Machine-learning estimates, not calculations

Q: What does estimated r²SCAN+rVV10 give for C-ended ζ-Fe2N-type W2C(110) covered by La(111) (remark: this method has passed no lab check, and failed one on pairs that react)?
A: The interfacial cleavage energy is 3.42 J m⁻².

Q: What does estimated r²SCAN+rVV10 give for P4/nmm InBi(102) on Cmcm ZrSi2(001)?
A: The work of separation (WoS) is 1 J m⁻².

Task: estimate the estimated r²SCAN+rVV10 result for monoclinic SrBi2O4(100) grown on tetragonal SrHCl(001).
Answer: work of separation (WoS) 0.18 J m⁻²

Q: What does estimated r²SCAN+rVV10 give for trigonal PtSe2(0001) grown on hexagonal Hf3Al3C5(0001)?
A: The work of separation (WoS) is 1.76 J m⁻².

Q: What does estimated r²SCAN+rVV10 give for tetragonal NbPd3(001) grown on cubic TbTe(100)?
A: The work of separation (WoS) is 2.29 J m⁻².

Q: What does estimated r²SCAN+rVV10 give for sinoite-type Si2N2O(110) covered by Ce(111) (remark: this method failed its lab check)?
A: The interfacial cleavage energy is 2.62 J m⁻².

Q: What does estimated r²SCAN+rVV10 give for orthorhombic YScO3(001) grown on cubic DyNiSb(110)?
A: The work of separation (WoS) is 1.43 J m⁻².

Q: What does estimated r²SCAN+rVV10 give for orthorhombic WP2(111) grown on cubic Mg2Si(111) (remark: this method failed a lab check: work of separation)?
A: The work of separation (WoS) is 1.45 J m⁻².

Task: estimate the estimated r²SCAN+rVV10 result for Cmcm CaAg(001) on Fm-3m Ag(111).
Answer: work of separation (WoS) 1.83 J m⁻²

Task: estimate the estimated r²SCAN+rVV10 result for P-3m1 Ta2C(10-10) on R-3m PdCoO2(0001).
Answer: work of separation (WoS) 6.61 J m⁻²

Q: What does estimated r²SCAN+rVV10 give for I4/mcm CoSn2(110) on Fm-3m ScAs(100)?
A: The work of separation (WoS) is 1.01 J m⁻².

Q: What does estimated r²SCAN+rVV10 give for cubic LaMg2(100) grown on hexagonal Ru(10-10)?
A: The work of separation (WoS) is 3.54 J m⁻².

Task: estimate the estimated r²SCAN+rVV10 result for cubic ZrOS(100) grown on orthorhombic Sr2Ge(001).
Answer: work of separation (WoS) 1.72 J m⁻²

Q: What does estimated r²SCAN+rVV10 give for hexagonal Hf(0001) grown on orthorhombic TaB(001)?
A: The work of separation (WoS) is 4.88 J m⁻².

Task: estimate the estimated r²SCAN+rVV10 result for P-6m2 TaN(10-11) on I-42d AgGaS2(101) (remark: this method failed a lab check: work of separation).
Answer: work of separation (WoS) 2.76 J m⁻²

Q: What does estimated r²SCAN+rVV10 give for tetragonal NbGa3(001) grown on cubic ScSe(100)?
A: The work of separation (WoS) is 1.97 J m⁻².

Q: What does estimated r²SCAN+rVV10 give for rhombohedral Bi(0001) grown on tetragonal BaS3(101) (remark: this method failed a lab check: work of separation)?
A: The work of separation (WoS) is 0.33 J m⁻².

Q: What does estimated r²SCAN+rVV10 give for orthorhombic ScGe(010) grown on hexagonal Hf5Ge3(10-10)?
A: The work of separation (WoS) is 2.78 J m⁻².

Q: What does estimated r²SCAN+rVV10 give for rhombohedral Pt2Te3(0001) grown on cubic CeO2(111) (remark: this method failed a lab check: work of separation)?
A: The work of separation (WoS) is 0.51 J m⁻².

Task: estimate the estimated r²SCAN+rVV10 result for hexagonal ThNi2(10-10) grown on cubic SiGe(110) (remark: this method failed a lab check: work of separation).
Answer: work of separation (WoS) 4.32 J m⁻²

Task: estimate the estimated r²SCAN+rVV10 result for hexagonal Os(0001) grown on monoclinic SrAl4O7(100) (remark: this method failed a lab check: work of separation).
Answer: work of separation (WoS) 1.06 J m⁻²

Task: estimate the estimated r²SCAN+rVV10 result for cubic ThTe(110) grown on cubic LaRh2(110).
Answer: work of separation (WoS) 3.15 J m⁻²

Task: estimate the estimated r²SCAN+rVV10 result for olivine-type BeAl2O4(100) covered by Y(0001) (remark: this method failed a lab check: a work of adhesion's change between two substrates).
Answer: interfacial cleavage energy 2.48 J m⁻²

Task: estimate the estimated r²SCAN+rVV10 result for orthorhombic TiB(001) grown on tetragonal CuAu(001).
Answer: work of separation (WoS) 4.06 J m⁻²